| Formula | Symmetry | Method | Reflectivity at 550 nm [%] |
|---|---|---|---|
| SrCoZn2In | P4/mmm | ML-r2SCAN meta-GGA | 51.3 |